Approximate values from a learned model for real and hypothetical materials

With ML-r2SCAN with HSE06's shift, we obtain for amorphous Ta54Zr29Al17 oxide (remark: a learned potential made the glass; this method failed a lab check) an estimated Tauc gap energy E_T of 4.82 eV.
Calculations on Ca4PbS5 (space group C2/m) with ML-r2SCAN yield an electron effective mass of 0.51 m_e.
Calculations on Cs2Th6TiSn15N8 (space group P-62m) with ML-r2SCAN+rVV10 yield a ΔH_f of -0.88 eV per atom.
With an ML model of a dielectric-dependent hybrid with spin–orbit coupling, we obtain for the LaxBi1−xScO3 (x = 0.5)/KTaO3 heterojunction on Ba0.5Pb0.5TiO3(001) (remark: this method failed a lab check) a hole barrier from La0.5Bi0.5ScO3 into KTaO3 of 1.06 eV.
With ML-r2SCAN+rVV10, we obtain for Fr2NaNpCl6 (space group Fm-3m) a hole effective mass of 23.6 m_e.
Calculations on Mg4Al6Pb3Se2O14 (space group P32) with ML-r2SCAN yield an electronic contribution to the dielectric constant from r2SCAN of 3.67.
Calculations on the Sn(101)/monolayer PdS2 contact with ML-r2SCAN+rVV10 yield a work of separation without relaxation of 0.43 J m⁻².
With ML-r2SCAN with hybrid band edges, we obtain for a Ga0.9Al0.1O1.5/Ge stack (remark: a learned potential made the glass; this method failed a lab check) a conduction band offset (Ga0.9Al0.1O1.5 relative to Ge) of 0.48 eV.
Calculations on the Al0.0625Ga0.9375As0.5625Sb0.4375/In0.0625Al0.375Ga0.5625As heterojunction on GaAs(001) with ML-HSE06 with spin–orbit coupling (remark: this method failed a lab check) yield a hole barrier from Al0.0625Ga0.9375As0.5625Sb0.4375 into In0.0625Al0.375Ga0.5625As of 0.76 eV.
With ML-r2SCAN, we obtain for the (130) surface of Zr4SnC2 (space group Cmcm) a vacuum work function of 3.80 eV.
Calculations on double-layer WS2 with ML-r2SCAN+rVV10 (remark: this method failed a lab check) yield a separation energy per unit area of 0.344 J m⁻².
With ML-BEEF-vdW, on RPBE's structures, we obtain for the (10-14) surface of Hf2SnO (space group R-3m) a ΔE_CO* (BEEF-vdW) of -1.55 eV.